## Ni3Si/Cd2SeTe(110) contact
ML-r2SCAN with HSE06 band edges results
remark: this method failed a lab check
Schottky barrier to the conduction band: -0.16 eV

## non-crystalline P0.71Bi0.16Y0.13O2.21
ML-r2SCAN+rVV10 results
remark: a learned potential made the glass
E: 53 GPa

## C14H16N2OPd (P-1, No. 2)
ML-DFT-HSE06 results
ε_inf: 3.04

## Ba6 S4 Se1 (Cmcm, No. 63)
ML-r2SCAN, from the Fermi surface results
mean plasma frequency: 1.17 eV

## As2 Cu1 O8 Sr2 (C2/m, No. 12), (31-1) slab, from the bulk band edges
ML-DFT-r2SCAN results
E_vac − E_VBM: 6.98 eV

## fluorite-type PtIn2(111)/rhombohedral Bi2Se3(0001) contact
ML-r2SCAN+rVV10 with HSE06 band edges results
remark: this method failed a lab check
Schottky barrier to the conduction band: -0.92 eV

## Rb4BaHf2SnO9 (P21212)
ML-DFT-r2SCAN results
electronic dielectric permittivity ε_el (r2SCAN meta-GGA): 3.50

## KCoZn6 (C2/m), (001) surface
ML-r2SCAN+rVV10 results
WF: 2.32 eV

## Ag5 Nb3 (Cmmm, No. 65)
ML-DFT-r2SCAN results
electrical resistivity at 300 K: 18.4 uOhm cm

## CuPd(110)/orthorhombic perovskite-type CaTiO3(100)
ML-r2SCAN+rVV10 with HSE06 band edges results
Schottky barrier to the conduction band: 0.45 eV

## O8 Sr6 U1 (Fm-3m, No. 225), interstitial Sr, optimal growth conditions for forming the defect
ML-r2SCAN with HSE06 band edges results
remark: further charges may be stable
formation energy (E_F = E_g/2): 0.86 eV

## CrPt9Rh5W3 (Pm), (102) surface
ML-RPBE results
energy of adsorption of CO (GGA-RPBE): -1.68 eV

## Ce3 O23 Rb3 Sr5 Ta3 W1 (P-1, No. 2)
ML-DFT-HSE06 results
estimated E_gap: 3.69 eV

## B1 Be6 Cl3 F12 (R-3m, No. 166), neutral F monovacancy, μ_F at the F-rich limit
ML-DFT-r2SCAN results
defect formation energy: 7.00 eV

## N2 Si2 Zn1 (R-3m, No. 166)
ML-DFT-r2SCAN results
bulk modulus K: 128 GPa

## B5 Br1 Ca3 H2 Na2 O18 S2 (C2/c, No. 15)
ML-DFT-r2SCAN results
E_f: -2.42 eV per atom

## Zn0.125Mg0.875Se/In0.3125Al0.25Ga0.4375As on InP(001)
ML-HSE06+SOC results
remark: this method failed a lab check
conduction-band edge of In0.3125Al0.25Ga0.4375As above that of Zn0.125Mg0.875Se: -0.59 eV

## C2H5NaO6P2Zn (P21/c, No. 14)
ML-r2SCAN+rVV10 results
effective mass of electrons: 0.69 m_0

## Ga2 Rh1 V1 (P4/mmm, No. 123)
ML-DFT-r2SCAN results
plasma frequency: 3.44 eV

## Ba2 Mo2 N4 Sn1 (I4/mmm, No. 139)
ML-DFT-r2SCAN results
estimated E_gap: 0.00 eV

## Cu1 In3 S2 Te2 (P-4m2, No. 115), (114) slab, from the bulk band edges
ML-DFT-HSE06 results
E_vac − E_VBM: 5.42 eV

## orthorhombic V2C(111)/trigonal CaMg2Bi2(0001) contact
ML-r2SCAN+rVV10 with HSE06 band edges results
remark: this method failed a lab check
Schottky barrier to the conduction band: 0.42 eV

## Cmcm YGe3(010) on P42/nmc ZrO2(001)
ML-r2SCAN+rVV10 with HSE06 band edges results
remark: this method failed a lab check
Schottky barrier to the conduction band: 0.75 eV

## hexagonal Zr(10-10)/tetragonal SnO(001) contact
ML-r2SCAN+rVV10 with HSE06 band edges results
remark: this method failed a lab check
Schottky barrier to the conduction band: -0.03 eV

## O6 Pd1 Pt2 Si1 (Cmmm, No. 65), T = 300 K
ML-r2SCAN+U results
κ_L (isotopically pure): 47 W/(m K)

## Ge1 Li8 O6 (P63cm, No. 185)
ML-DFT-HSE06 results
ε_inf: 2.68

## P1 Pb1 S4 Tl1 (Pnma, No. 62), interstitial S
ML-DFT-HSE06 results
remark: further charges may be stable
acceptor level (0/-) above E_v: 1.72 eV

## a-Ge0.6Ca0.4O1.6 gate dielectric on GaN
ML-r2SCAN with hybrid band edges results
remark: a learned potential made the glass; this method failed a lab check
conduction band offset (barrier for electrons): 1.27 eV

## Ba2Ir3B5 (C2/c)
ML-DFT-r2SCAN results
plasma frequency: 2.24 eV

## In0.125Ga0.875As0.3125Sb0.6875/InAs0.75Sb0.25 on InAs(001)
ML-HSE06+SOC results
remark: this method failed a lab check
valence-band edge of In0.125Ga0.875As0.3125Sb0.6875 above that of InAs0.75Sb0.25: 0.20 eV

## Au1 Zr1 (Cmcm, No. 63), (131) slab
an ML model of the study of adsorption in HSE06+D4 (starting from r2SCAN+rVV10's structures) results
HSE06-D4 E_ad of H: -0.92 eV

## Mg1 Ni1 O7 P2 (Cc, No. 9)
ML-r2SCAN+U results
bulk modulus K: 117 GPa